Approximate values from a learned model for known or invented materials:

ML-DFT (r2SCAN) run on (001)-oriented BaTb2Te4 surface (No. 62) finished: surface energy = 0.48 J m-2
ML-DFT (r2SCAN) run on (001)-oriented TlAg47S24 surface (No. 6) finished: surface energy = 0.27 J m-2